Compound	Method	Interface energy [J/m²]
PdBi$_2$/α-Ga$_2$O$_3$(0001) Schottky junction	ML-r2SCAN	1.22
Y$_5$Sn$_3$/InAs(110) Schottky junction	ML-r2SCAN	-1.15
FeB$_4$/AlN(0001) Schottky junction	ML-r2SCAN	2.30
Lu$_3$Si$_5$/N-terminated diamond(100) Schottky junction	ML-r2SCAN	1.81
NbGe$_2$/α-Ga$_2$O$_3$(0001) Schottky junction	ML-r2SCAN	1.22
BaSi6 on Si(111)	ML-r2SCAN	0.14
Rh3Se8 on Si(111), with segregated In	ML-r2SCAN	0.35
Gd$_5$Si$_3$/AlAs(001) Schottky junction	ML-r2SCAN	-0.57
ZrCo2 on Si(111), with segregated Ag	ML-r2SCAN	0.20
CaAu$_5$/diamond(111) Schottky junction	ML-r2SCAN	3.58
BaSi$_6$/4H-SiC(0001) Schottky junction	ML-r2SCAN	1.25
Yb$_3$Si$_5$/O-terminated diamond(100) Schottky junction	ML-r2SCAN	-3.65
Pd/GaAs(110) Schottky junction	ML-r2SCAN	-1.49
LaRh$_2$/CdTe(001) Schottky junction	ML-r2SCAN	-0.17
NiAl/InAlAs$_2$(001) Schottky junction	ML-r2SCAN	1.30
CuGa$_2$/GaN(000-1) Schottky junction	ML-r2SCAN	1.00
Mo$_3$Ge/Ge(111) Schottky junction	ML-r2SCAN	1.36
ZrRu/ZnS(110) Schottky junction	ML-r2SCAN	0.36
RhO$_2$/CdTe(001) Schottky junction	ML-r2SCAN	-0.53
Y$_3$Ge$_5$/AlP(110) Schottky junction	ML-r2SCAN	0.15
TiRh$_3$/c-BN(001) Schottky junction	ML-r2SCAN	3.57
Pd5In3 on β-Ga2O3(-201)	ML-r2SCAN	1.42
RuSb/AlGaN$_2$(0001) Schottky junction	ML-r2SCAN	1.73
PdGe/AlSb(001) Schottky junction	ML-r2SCAN	0.39